Approximate values: calculated results with some random noise added.

We report the approximate HSE06 binding energy (positive = bound) for neutral defects for the carbon–vacancy complex (C_Si–V_Si) in α-quartz O₂Si (remark: C_Si–v_Si(0) may not be converged; C_Si–v_Si can rearrange into a lower defect) as about 0.81 eV.
According to approximate HSE06, the binding energy (positive = bound) for neutral defects for the tin–tin complex (Sn_In–Sn_In) in GaInO₄Zn (P2/m, No. 10, ordered alloy) equals about -0.6 eV.
Turning to the aluminum–carbon complex (Al_B–C_B) in hexagonal BN, the approximate HSE06 binding energy (positive = bound) for neutral defects amounts to 0.27 eV.
Our approximate HSE06 estimate of the binding energy (positive = bound) for neutral defects for the gallium–silicon complex (Ga_Al–Si_Al) in wurtzite AlN (P6₃mc, No. 186) is -0.32 eV.
The approximate HSE06 binding energy (positive = bound) for neutral defects for the hydrogen–hydrogen complex (Hᵢ–Hᵢ) in 2H-MoS₂ (P6₃/mmc, No. 194) is 2.3 eV.
